Properties predicted by machine learning (not calculations)

Q: What does ML-r2SCAN+rVV10 with HSE06 band edges give for the F-43m ZnTe(111)B/Fm-3m CrN(100) heterojunction?
A: The valence offset (film less substrate) is 0.23 eV.

Q: What does ML-r2SCAN+rVV10 give for Cd24TeI32O7 (R3m)?
A: The bulk modulus is 21.3 GPa.